ML estimates for real and hypothetical materials

ML-DFT (r2SCAN) run on MnPt6Ga (P4/mmm) finished: unscreened Drude plasma energy = 5.35 eV
ML-DFT (r2SCAN) run on NiTaGe (F-43m) finished: unscreened Drude plasma energy = 4.09 eV
ML-DFT (r2SCAN) run on L21 Co2NbSn finished: unscreened Drude plasma energy = 3.15 eV
ML-r²SCAN+rVV10 run on monoclinic Sc4InFe3Te9 (P2/m, no. 10) finished: unscreened Drude plasma energy = 1.36 eV